Approximate values from a learned model for real and hypothetical materials:

When trigonal K₄Hf₅O₁₂ (space group P3̄m1) is calculated with ML-DFT (r2SCAN) (remark: without LO-TO splitting), the highest zone-center phonon frequency is 837 cm-1.
When tetragonal YCrSbO₆ (space group P4₂nm) is calculated with ML-r²SCAN+U (remark: without LO-TO splitting), the highest zone-center phonon frequency is 762 cm-1.